Q: What does ML-r²SCAN+rVV10 with HSE06 band edges give for Au(111) on top of Al2SiO5(001)?
A: The barrier height ΦBn is 4.2 eV.